Output of a DFT surrogate

[ML-r2SCAN with HSE06 band edges] monoclinic indium antimonate (No. 14), C at the O position (C_O) (remark: further charges may be stable): (+/0) defect level above the top of the valence band = 2.37 eV